Crystal; Symmetry; System; Functional; Remark; Result
Si2As2Te5; I-42m; -; ML-r²SCAN+rVV10 shifted to the HSE06 gap; -; zero-frequency electronic refractive index 4.93
ordered Ga0.25Al0.75Sb; P-43m; Mg_Ga; ML-hybrid DFT (HSE06); further charges may be stable; trap depth Ec − Et (-/0) 1.10 eV
YMgRhPt; F-43m; -; ML-DFT (r2SCAN); -; R_min at the reflectivity dip 38.3 %
RbSn(C2O4)F; Cc; -; ML-r²SCAN+rVV10; -; phonon contribution to the Helmholtz free energy (T = 1000 K) -238 meV per atom
Mg2Pd9Sb; P4/mmm; -; ML-DFT (r2SCAN); -; ωp,min 3.36 eV
Al3ZnGe3O10; P-31m; -; ML-DFT (r2SCAN); -; phonon contribution to the Helmholtz free energy (T = 200 K) 73.2 meV per atom
Sc2ZnSi3; C2/c; -; ML-DFT (r2SCAN); -; reflectance at a wavelength of 450 nm 52.5 %
ScH2I3; P63/mmc; -; ML-r²SCAN + SOC; -; band gap Eg including spin-orbit coupling (r2SCAN) 1.14 eV